Values estimated by a neural network for known or invented materials.

We ran ML-PBEsol+U on BaSrUZnO6 in P21/c and found that its static dielectric constant ε0 is 18.0. When Ga3BSeS4(1 1 0) surface in I-42d, tetragonal is calculated with ML-r²SCAN, the ionization potential is 6.11 eV. When Hf(0001) on BaO-ended BaZrO3(001) (cubic perovskite structure) is calculated with ML-r2SCAN+rVV10 with HSE06 band edges, the φBn is 0.47 eV. When Ti2Cu2P3 in R-3m, rhombohedral is calculated with ML-r²SCAN, the bulk elastic modulus is 135 GPa. We ran ML-r2SCAN+rVV10 with HSE06 band edges on a Co2FeAl(100) contact to BiAlO3(11-20) (remark: this method failed a lab check) and found that its φBn is 1.10 eV. We ran ML-r²SCAN on CdZrO3 in Pna2_1, orthorhombic (remark: without LO-TO splitting) and found that its highest Γ-point phonon frequency is 753 cm^-1. We ran ML-HSE on CaV2O6(0 1 0) surface in Pnma, orthorhombic (from the bulk band edges) and found that its ionization potential is 8.66 eV. When amorphous Sb40Se56S4 is calculated with ML-r2SCAN+rVV10 (remark: a learned potential made the glass), the ρ is 5.15 g/cm^3. We ran ML-r²SCAN on a Pd3Zr gate on amorphous Al2O3, with 7 interfacial O atoms per nm² (remark: a learned potential made the glass; this method failed a lab check) and found that its WF_eff is 5.36 eV. When AlP0.6875Sb0.3125/ZnSe on ZnSe(001) is calculated with ML-HSE06+SOC (remark: this method failed a lab check), the conduction-band edge of the second layer above that of the first layer is 0.04 eV. We ran ML-HSE06+SOC on Hg0.5625Cd0.4375S0.375Te0.625/GaSb on InP(001) (remark: this method failed a lab check) and found that its conduction-band edge of the second layer above that of the first layer is 1.01 eV. When TiRu2Te in Fm-3m is calculated with ML-r²SCAN, the intraband plasma frequency is 2.50 eV. When Ti2O3(SO4) in C2/m, monoclinic (evaluated at temperature T = 300 K) is calculated with ML-r²SCAN, the lattice thermal conductivity κl in the absence of isotopic disorder is 3.8 W/m-K. We ran ML-r²SCAN on Ca2PN3 in Cmc2_1, orthorhombic and found that its hole effective mass is 1.26 mₑ. We ran ML-GW (G0W0 from r2SCAN) on ordered Mg0.5Zn0.5Se in Pmc2_1, orthorhombic and found that its predicted bandgap is 3.64 eV. When Pb2Ti5O12 in P2_1/m, monoclinic is calculated with ML-r2SCAN+U, the bulk elastic modulus is 100 GPa. When W16Mo15Si in Immm is calculated with ML-r²SCAN, the G-modulus is 143 GPa. We ran ML-r²SCAN on KSnW3Si8N16 in P-6m2, hexagonal and found that its bulk elastic modulus is 99 GPa. We ran ML-HSE06+SOC on an InAsP (81.25% P)/AlAsSb (12.5% Sb) heterostructure, (001) orientation, at the in-plane lattice constant of GaAs0.1875Sb0.8125 (remark: this method failed a lab check) and found that its valence-band edge of the first layer above that of the second layer is -0.14 eV. When Sr at infinite dilution in Cu in I4/mmm, tetragonal is calculated with ML-r²SCAN, the heat of solution ΔH_sol from the pure element is 2.72 eV. We ran ML-r2SCAN with HSE06 band edges on the Li_Sr defect in BaSr2O3 in P-3m1, trigonal (remark: further charges may be stable) and found that its E(0/−1) - E_VBM is 0.89 eV. We ran ML-r²SCAN on Nd3FeGaSe7 in P6_3, hexagonal and found that its lattice contribution to the thermal conductivity at 300 K (directional average, single isotope per element, r2SCAN + BTE) is 0.69 W/m-K. When Rb2Li2HfS4 in C222, orthorhombic is calculated with ML-r2SCAN+rVV10, the me* is 0.94 mₑ. When an amorphous Si0.6Hf0.4O1.71N0.19/ML WS2 stack is calculated with ML-r2SCAN with hybrid band edges (remark: a learned potential made the glass; this method failed a lab check), the electron injection barrier is 2.09 eV.